Estimates, from a fitted model

For each compound: ML-estimated elastic constant C12 [GPa]; ML-estimated thermal conductivity [W/(cm K)]; ML-estimated enthalpy of formation ΔH_f [eV/atom]
Zr3Sb7: 53 0.067 -0.63
La0.4Sr0.6CoO3: 107 0.050 -2.2
O4Ni: 36.1 0.099 -0.38
B2CCo2Nb: 196 0.213 -0.41
F2 (P63/mmc): 3.57 0.0247 -0.22
Dy2Ti2Se7: 38.9 0.0078 -1.6
InAsS4: 3.72 0.0206 -0.35
KSrF3: 21.8 0.0316 -3.7
Cu0.06Ag0.94Br: 32.6 0.0052 -0.51
MnF4: 14.5 0.0269 -2.3
Mn0.41Co0.59: 126 0.340 -0.12
Ge2O: 31.1 0.093 -0.78
LaRhAu5 (P4/mmm): 115 0.269 -0.41
Fe0.4Co0.6Pt: 138 0.57 -0.21
Cd2Si: 41.6 0.074 0.02
Ba2HI5: 12.7 0.0069 -1.7